Surrogate-model predictions

Task: estimate the ML-r²SCAN+rVV10 result for ZrS2(0001) covered by MgSe2(110).
Answer: work of separation per unit area 0.23 J m⁻²

Q: What does ML-r²SCAN+rVV10 give for P63/mmc Er(0001) on Pm-3m LuMg(110)?
A: The work of separation per unit area is 2.19 J m⁻².

Task: estimate the ML-r²SCAN+rVV10 result for P63/mmc Cd(0001) on P63/mmc AuSn(10-10).
Answer: work of separation per unit area 1.04 J m⁻²

Task: estimate the ML-r²SCAN+rVV10 result for Tm(10-10) covered by CoGa(110).
Answer: work of separation per unit area 3.25 J m⁻²

Task: estimate the ML-r²SCAN+rVV10 result for Fm-3m Na2Se(111) on I222 Ag2BaSnSe4(010).
Answer: work of separation per unit area 0.22 J m⁻²

Q: What does ML-r²SCAN+rVV10 give for TiAlN2(110) [rock salt (100)] covered by ScGe(001)?
A: The work of separation per unit area is 1.23 J m⁻².

Task: estimate the ML-r²SCAN+rVV10 result for P-3m1 Pr2O3(0001) on F-43m AlAs(111)B.
Answer: work of separation per unit area 1.5 J m⁻²

Q: What does ML-r²SCAN+rVV10 give for CoSi(100) covered by NbC(100)?
A: The work of separation per unit area is 2.85 J m⁻².

Task: estimate the ML-r²SCAN+rVV10 result for SrBi2O4(100) covered by Ti2GaC(10-10) (remark: this method failed a lab check: work of separation).
Answer: work of separation per unit area 0.82 J m⁻²

Q: What does ML-r²SCAN+rVV10 give for R-3m PtCoO2(0001) on Pm-3m ThTe(111)?
A: The work of separation per unit area is 5.28 J m⁻².

Task: estimate the ML-r²SCAN+rVV10 result for Tl(0001) on MoN(10−11) (δ-MoN structure) (remark: this method has passed no lab check, and failed one on pairs that react).
Answer: interface separation energy 1.58 J m⁻²

Q: What does ML-r²SCAN+rVV10 give for P6/mmm ZrB2(10-11) on Fm-3m Rh(111)?
A: The work of separation per unit area is 5.04 J m⁻².